Estimates from a network trained on simulations for possibly hypothetical materials.

Calculations on Bi2Te3(0001) with a Pt2Ge(10-10) overlayer with ML-r2SCAN+rVV10 (remark: this method failed a lab check) yield a work of separation of 0.97 J/m².

Calculations on the InP0.9375Sb0.0625/Cd0.375Mg0.625S0.875Te0.125 interface on ZnSe(001) with ML-HSE06 + SOC (remark: this method failed a lab check) yield an electron barrier from the first layer into the second of 0.35 eV.

Calculations on a-Si0.55Al0.29Hf0.16Ox with ML-r2SCAN+rVV10 (remark: a learned potential made the glass) yield a formation energy of -3.12 eV/atom.

With ML-r²SCAN, we obtain for Co and Pd on each other's sites in CoPd2 (space group Immm) (charge: 0) an energy to exchange two nearby atoms of 0.25 eV.

Calculations on SrTiO3(110) with a TiAl3(001) overlayer with ML-r2SCAN+rVV10 (remark: this method failed a lab check) yield a work of separation of 1.94 J/m².

Calculations on Ru2MnCu (space group #225) with ML-r²SCAN yield a mean linear thermal expansion at 300 K of 9.5 ppm/K.

With ML-HSE, we obtain for a-S0.81Se0.1Ga0.09 (remark: a learned potential made the glass) an estimated gap without tail states of 2.56 eV.

Calculations on Cs4Te2As2PdS11 (space group #2) with ML-r2SCAN+rVV10 yield a mean electron effective mass of 2.61 electron masses.